Compound & Symmetry & Functional & Result \\
\hline
La2CuTiO6 & #14 & ML-r²SCAN+U & predicted Eg^dir 1.80 eV \\
NiHfF6 & #2 & ML-r²SCAN+U and HSE06 & ε_ion 3.45 \\